Estimates for ideal, clean interfaces

crystal  functional  remark  work of separation [J/m²]
Fm-3m Ac(110) on Pnnm FeAs2(010)  ML-predicted r²SCAN+rVV10  this method failed a lab check: work of separation  2.1
Pm-3m Fe4N(100) on P-31m CdAs2O6(10-10)  ML-predicted r²SCAN+rVV10  this method failed a lab check: work of separation  4.1
LaMg2(100) (Fd-3m)/MgO(100) (Fm-3m)  ML-predicted r²SCAN+rVV10  this method failed a lab check: work of separation  0.9
Ir3Ge7(100) (Im-3m)/PtGe2(110) (Pnnm)  ML-predicted r²SCAN+rVV10  -  2
Zr5Al3C(10-10) (P6_3/mcm)/Ge(100) (Fd-3m)  ML-predicted r²SCAN+rVV10  this method failed a lab check: work of separation  2.5
Pbcm PbO(100) on Fd-3m Si(110)  ML-predicted r²SCAN+rVV10  -  0.4
Al(111)/FeB-structured ZrSi(111)  ML-predicted r²SCAN+rVV10  this method has passed no lab check, and failed one on pairs that react  2.2
Fm-3m Co2MnSn(111) on P-3m1 PtSe2(0001)  ML-predicted r²SCAN+rVV10  -  2
Pmmn RuB2(110) on R-3m CuInO2(11-20)  ML-predicted r²SCAN+rVV10  this method failed a lab check: work of separation  2.2
R-3m MoB2(01-12) on Fm-3m NbN(100)  ML-predicted r²SCAN+rVV10  -  2.9
SrMg(110) (Pm-3m)/ThOTe(001) (P4/nmm)  ML-predicted r²SCAN+rVV10  this method failed a lab check: work of separation  0.9
ZrS(001) (P4/nmm)/Ge(100) (Fd-3m)  ML-predicted r²SCAN+rVV10  this method failed a lab check: work of separation  0.9
Mg(10-10) (P6_3/mmc)/TmTl(110) (Pm-3m)  ML-predicted r²SCAN+rVV10  -  1.6
YRh2(111) (Fd-3m)/Lu(0001) (P6_3/mmc)  ML-predicted r²SCAN+rVV10  -  3.4
Pm-3n V3Ge(111) on Fm-3m CoSi2(111)  ML-predicted r²SCAN+rVV10  -  4.9
P6/mmm YB2(11-20) on Cmcm ZrSi2(001)  ML-predicted r²SCAN+rVV10  -  2.2